Estimates, from a fitted model

For each compound: ML-estimated fundamental band gap [electron-volts]; ML-estimated volume per atom [Å³]; ML-estimated thermal conductivity κ [W/mK]
InCuSe2.05 is 1.01, 24.3, 5.8
Ru0.25Ir0.75Br3 is 1.41, 27.0, 1.24
TlErSe1.94S0.06 (R-3m) is 1.50, 28.0, 0.94
Ag0.9K0.1Zn2BBr2O3 is 4.32, 20.4, 1.39
Zn3CdTe4 is 2.00, 29.3, 3.37
Ho2Si2Br0.07O6.93 (P4_1) is 7.02, 12.42, 2.73
AgGaGe0.97Si0.03S4 is 2.95, 22.0, 0.83
Rb2.99Gd2Cu1.01Se5 is 2.10, 29.7, 0.84
Sb0.98As0.02PO4 (P2_1/m) is 4.74, 13.73, 2.58
CeHoSe3 is 1.11, 26.0, 0.93
TePb2S is 0.34, 29.7, 1.26
NaSb(SO4)2 is 4.60, 13.61, 1.59
Zn0.87Hg0.13Te is 1.60, 28.6, 2.17
BeAg2S4Si is 3.54, 18.95, 0.75
Na2La2S9Sb2 is 2.05, 24.4, 0.96
CsCrCO3F is 3.08, 15.91, 1.61